Within ML-r2SCAN meta-GGA, NaPbCr$_6$O$_8$ (I4/mmm) is found to have a bulk resistivity at room temperature of 50 μΩ·cm. Sn on Bi's site in Bi2OS2 (P4/nmm) was studied in ML-HSE06 hybrid DFT (remark: further charges may be stable), where its charge-state transition level (0/−) referenced to the VBM equals 0.65 eV. The (20-1) surface of Sc8Re (C2/m) was studied in ML-r2SCAN meta-GGA, where its E$_{vac}$ − E$_F$ equals 3.27 eV. Ti(0001) on fluorite-type CeO$_2$(110) was studied in ML-r2SCAN+rVV10 with HSE06 band edges, where its n-type SBH equals 0.56 eV. Within ML-HSE06 on a learned potential's paths, O vacancy hopping in KNa$_3$Cd$_2$Ge$_2$O$_8$ (P$\bar{1}$) (ion charge: -2, path: the easiest) is found to have a diffusion barrier of 0.72 eV. The Co interstitial in Ag$_3$Cu$_3$P$_2$S$_8$ (P1) was studied in an ML model of the study of a defect (r2SCAN, against HSE06's band edges) (remark: further charges may be stable), where its mid-gap defect formation energy in the most favourable chemical-potential limit equals 2.30 eV. Within ML-r2SCAN+rVV10, Sb(01$\bar{1}$2)/1L-GeS is found to have a work per unit area to rigidly separate the interface of 0.40 J/m². Within ML-GW (G0W0 from r2SCAN), H12WC8O8 (Pa-3) is found to have an estimated energy band gap of 5.65 eV.